Surrogate-model predictions

## PtCoO2(01-12) on top of LaGa2(10-12)
surrogate r2SCAN+rVV10 results
separation work: 2.33 J m-2

## Pnma Ca3SiO(001) on F-43m CdTe(110)
surrogate r2SCAN+rVV10 results
separation work: 1.28 J m-2

## GaAs(110) on top of BiPO4(10-10)
surrogate r2SCAN+rVV10 results
separation work: 0.34 J m-2

## Cs2PtC2(10-10) on top of Mg3P2O8(011)
surrogate r2SCAN+rVV10 results
separation work: 0.29 J m-2

## Fm-3m Ag(111) on P-1 Mg2V2O7(001)
surrogate r2SCAN+rVV10 results
remark: this method failed a lab check: work of separation
separation work: 0.59 J m-2

## CuGaSe2(110) on top of KNbO3(010)
surrogate r2SCAN+rVV10 results
separation work: 0.88 J m-2

## Nb2GaC(0001) on top of Pt3Te4(0001)
surrogate r2SCAN+rVV10 results
separation work: 2.67 J m-2

## PtSn(10-11) on top of CoSi2(110)
surrogate r2SCAN+rVV10 results
separation work: 2.78 J m-2

## NaBr(110) on top of AlAs(110)
surrogate r2SCAN+rVV10 results
separation work: 0.72 J m-2

## PtCoO2(0001) on top of SnO2(101)
surrogate r2SCAN+rVV10 results
remark: this method failed a lab check: work of separation
separation work: 3.96 J m-2

## Hf2Te(001) on top of K2PtS2(011)
surrogate r2SCAN+rVV10 results
remark: this method failed a lab check: work of separation
separation work: 0.53 J m-2

## Pbcn V2C(111) on P6/mmm ThIr5(11-21)
surrogate r2SCAN+rVV10 results
separation work: 4.95 J m-2